| crystal | space group | method | remark | result |
|---|---|---|---|---|
| trigonal EuGaTeO6 | P-31c | ML-r²SCAN | - | effective mass of a hole (m*_h) 4.7 m_0 |
| hexagonal Mg(0001)/zircon-type CaCrO4(100) interface | - | ML-r2SCAN+rVV10 with HSE06 band edges | this method failed a lab check | electron injection barrier 0.21 eV |
| tetragonal CuMgAuSiTe4 | I-4 | ML-r2SCAN+rVV10 | - | isotopically pure average lattice thermal conductivity at 300 K (r2SCAN, BTE) 0.61 W/mK |
| hexagonal Hf4N2LaS | P-6m2 | ML-r²SCAN | - | ΔE_f -1.39 eV/atom |
| crystalline HfTiC2 on amorphous ZrO2 | - | ML-r²SCAN | a learned potential made the glass | work of adhesion W_ad for rigid separation 2.05 J/m2 |
| amorphous Si65Ta21Al14 oxide | - | ML-r2SCAN+rVV10 | a learned potential made the glass | E-modulus 67 GPa |
| monolayer SnS2 on Ru(11-20) | - | ML-r2SCAN+rVV10 with HSE06 band edges | this method failed a lab check | electron injection barrier 0.73 eV |
| monoclinic Sr12Sc7TaAg4Te21S3 | P21/c | ML-r2SCAN+rVV10 | - | ω_p 0.70 eV |